## Mg dissolved in Co (hcp) at 600 K
ML-r2SCAN results
free energy of segregation to grain boundaries: -0.5 eV

## amorphous Hf59Si41 oxynitride with 42% N
ML-r2SCAN+rVV10 results
remark: a learned potential made the glass
density: 7.2 g/cm³

## amorphous silicon tantalum aluminum oxynitride (Si0.49Ta0.26Al0.25O1.719N0.191)
ML-HSE06 results
remark: a learned potential made the glass
estimated gap with tail states: 4.1 eV

## Cr2Bi4O11 (chromium bismuth oxide) (P21/c), (100) slab, from the bulk band edges
ML-HSE06 results
ionization potential: 5.9 eV

## antimony(01-15) on potassium bromide (110)
ML-r2SCAN+rVV10 with HSE06 band edges results
remark: this method failed a lab check
electron barrier: 2.9 eV

## GdWN3 (gadolinium tungsten nitride) (Pna21)
ML-r2SCANh results
static dielectric constant: 60

## K3Gd(RhO3)2 (C2/c)
ML-r2SCAN results
bulk modulus: 103 GPa

## AlInN10 (I-42m), (102) surface, from the bulk band edges
ML-r2SCAN results
ionization potential: 6.6 eV

## Al0.9375Ga0.0625Sb/In0.3125Al0.25Ga0.4375As0.75Sb0.25 on In0.375Al0.625As(001)
ML-HSE06+SOC results
remark: this method failed a lab check
electron barrier from the first layer into the second: -0.3 eV

## InAs/MgSe0.0625Te0.9375 on In0.0625Ga0.9375Sb(001)
ML-HSE06+SOC results
remark: this method failed a lab check
hole barrier from the first layer into the second: 0.7 eV

## MgS0.375Se0.625/In0.875Al0.125P on In0.0625Ga0.9375As(001)
ML-HSE06+SOC results
remark: this method failed a lab check
hole barrier from the first layer into the second: -1.5 eV

## amorphous S0.48As0.38Ga0.08Ge0.06
ML-r2SCAN+D3 results
remark: a learned potential made the glass
formation energy: -0.2 eV/atom

## amorphous Ge28As4S68
ML-r2SCAN+D3 results
remark: a learned potential made the glass
formation energy: -0.2 eV/atom

## NiZrF6 (nickel zirconium fluoride) (R-3)
ML-r2SCAN+U and HSE06 results
static dielectric constant: 5.7

## amorphous Sr0.59Ti0.41Ox
ML-r2SCAN with HSE06's shift results
remark: a learned potential made the glass; this method failed a lab check
estimated Tauc gap: 4.8 eV

## amorphous Se0.54Te0.29Sb0.17
ML-r2SCAN+rVV10 results
remark: a learned potential made the glass
formation energy: 0.0 eV/atom

## interface of ZnS0.625Te0.375 with AlP0.75Sb0.25, coherently strained to (001)-oriented ZnSe
ML-HSE06+SOC results
remark: this method failed a lab check
electron barrier from the first layer into the second: -0.2 eV

## glaserite-type K3NaMo2O8 (P-3m1)
ML-r2SCAN results
electron effective mass: 6 m_e

## Sc6SrAl (I4/mmm)
ML-r2SCAN results
shear modulus: 29 GPa

## interface of Cd0.5625Mg0.4375S0.5Se0.5 with AlAs0.375Sb0.625, coherently strained to (001)-oriented InP
ML-HSE06+SOC results
remark: this method failed a lab check
hole barrier from the first layer into the second: -1.7 eV

## PdGa5 on β-Ga2O3(-201)
ML-r2SCAN results
interface energy: 0.8 J/m²

## CsMoO2Br3 (Imma)
ML-HSE06 results
electronic permittivity: 3.4

## interface of Al0.375Ga0.625As0.75P0.25 with AlP0.5Sb0.5, coherently strained to (001)-oriented GaAs
ML-HSE06+SOC results
remark: this method failed a lab check
hole barrier from the first layer into the second: -0.4 eV

## Sr4In2Te2Se5 (P4/mbm), V on In's site, in the growth that favours it most
ML-r2SCAN+rVV10 with HSE06 band edges results
remark: further charges may be stable
formation energy with Fermi level in mid gap: 0.8 eV

## ErPt3 contact to silicon(001)
ML-r2SCAN with HSE06 band edges results
remark: this method failed a lab check; 4f levels left out
electron barrier: 0.6 eV

## monolayer h-BN on a HfSiS electrode
ML-r2SCAN+rVV10 results
unrelaxed work of separation: 0.3 J/m²

## Ti6Nb2C7 (titanium niobium carbide) (P4332)
ML-r2SCAN results
plasma frequency: 2.8 eV

## film of LaCuO3(11-20) on arsenic telluride (100)
ML-r2SCAN+rVV10 results
remark: this method failed a lab check
work of separation: 0.7 J/m²

## aluminum(100) on germanium monosulfide (100)
ML-r2SCAN+rVV10 with HSE06 band edges results
remark: this method failed a lab check
electron barrier: 0.9 eV

## VI3At(331) (C2)
ML-r2SCAN+rVV10 results
surface energy: 0.2 J/m2

## TaPd5 intermetallic (C2/m)
ML-r2SCAN results
bulk modulus: 205 GPa

## Zr2Ir3Pd3Rh7 intermetallic (R3m)
ML-PBEsol results
shear modulus: 125 GPa